Estimates, from a fitted model

Columns: ML-estimated high-frequency dielectric constant; ML-estimated enthalpy of formation from the elements [eV/atom]; ML-estimated characteristic Debye temperature [K]; ML-estimated melting point [K]; ML-estimated fundamental band gap [eV]
NiAs2Au2O9 | 4.0 -0.94 276 1100 2.48
MnPbF6 | 3.3 -2.45 251 780 3.17
KCeCdSe3 | 4.7 -1.59 182 1400 2.28
Ta6Mn3O11 | 6.8 -2.45 386 2000 1.16
K2NaICl2 | 2.5 -2.00 197 850 6.41
EuBe2Sb2 | 12 -0.50 269 1500 0.59
Rb3WIBr6 | 3.4 -1.35 116 750 1.38
Bi0.66Y0.34VO4 | 5.1 -2.35 347 1400 2.59
AsF3 | 2.3 -2.19 186 300 6.23
S5ScTa2 | 13 -1.55 313 1900 0.50
R-3m Ge2Hg2S4Se | 7.0 -0.36 173 830 2.23
Cs0.75Rb0.25F | 2.2 -2.87 184 950 9.64
CoRuF6 | 2.9 -2.06 297 840 2.17
NaCoSF9 | 1.8 -2.22 259 490 4.50
ErInP2 | 10 -0.94 297 1600 1.36
MgAs2 | 9 -0.41 267 1000 1.58
CeGa3SiO8 | 3.2 -2.80 479 1900 3.94
Pm-3m RbSrF3 | 2.0 -3.67 296 1400 10.25
Ca2FeNbO6 | 5.0 -2.90 556 2100 2.05
Rb2Te2Ge | 5.3 -0.81 142 900 1.56
NbVO5 | 4.7 -2.60 438 1500 2.43
KFeSe2O8 | 3.3 -1.21 312 920 2.42
Y0.48VBi0.52O4 | 4.9 -2.52 366 1500 2.60
Zn0.3Ga0.78P0.7Te0.22 | 9 -0.50 350 1500 1.78
In2Fe0.8Ni0.2S4 | 7.4 -0.68 266 1300 1.21
I41/amd Sc0.71Y0.29PO4 | 3.3 -3.31 652 1900 7.10
Li2Hg3H2S5 | 5.1 -0.47 155 700 2.54
Pnma GdYbO3 | 4.1 -3.77 389 2500 4.14
BP3 | 10 -0.26 531 1200 1.15
Ga2PtS4 | 6.9 -0.81 245 1300 1.78
Bi1.98Ni0.02S3 | 13 -0.30 193 1000 1.21
Bi0.59Y0.41VO4 | 5.0 -2.44 355 1500 2.59